Y2Sc3 (space group I4/mmm) by ML-DFT (r2SCAN) -> optical dielectric constant (imaginary part, 633 nm) 13.1
Na2MgMnGe2H14 (space group P4/mnc) by ML-r2SCAN+rVV10 -> J_s 0.016 T
PrMnZn4 (space group Pbam) by ML-DFT (r2SCAN) (remark: 4f moments left out) -> J_s 0.007 T
Ca2HfS4 (space group Pbam) by ML-DFT (r2SCAN) -> elastic constant C66 36.1 GPa
Sn2HF3 (space group P213) by ML-DFT (r2SCAN) -> largest shear piezoelectric strain coefficient 31.9 pC/N
Y2MnB6 (space group Pbam) by ML-DFT (r2SCAN) -> ρλ along the most favorable axis 33.6 ×10⁻¹⁶ Ω m²
ZnSc2 (space group P-3m1) by ML-DFT (r2SCAN) -> interband part of Im ε(ω) at a photon energy of 1.25 eV 25.7
Ba3CaSi4Ni2Ir2 (space group P-4m2) by ML-r2SCAN+rVV10 (remark: probably metallic, and in good metals electrons carry most of the heat) -> minimum lattice thermal conductivity 0.528 W/m·K
NaIn5S8 (space group P21) by ML-DFT (r2SCAN) -> largest ω_LO among the polar modes 369 cm-1
ZnTiCr(PO4)3 (space group Cc) by ML-r2SCAN+U -> fractional change in magnetic moment per fractional change in volume 0.07
PbBi2Se4 (space group R-3m), at 300 K by ML-r2SCAN+rVV10 -> C_V/V 1.40 MJ/(m³ K)
C12H4N2S2 (space group P-1) by ML-r2SCAN shifted to the HSE06 gap -> α_direct at λ = 589 nm 7.0 per μm
UTaB (space group Pnma) by ML-DFT (r2SCAN) -> cohesion energy 6.92 eV atom⁻¹
Ba3Hf2MoO9 (space group C2/m) by ML-r2SCAN+U -> Debye characteristic temperature 488 K
Cu(111)–Sr-terminated orthorhombic perovskite-type SrZrO3(010) interface by ML-r2SCAN+rVV10 (remark: this method failed a lab check) -> equilibrium wetting angle θ_eq 120 degrees
TlCdAlF6 (space group Imma) by ML-DFT (r2SCAN) -> lattice vibrational free energy at 200 K 28.7 meV atom⁻¹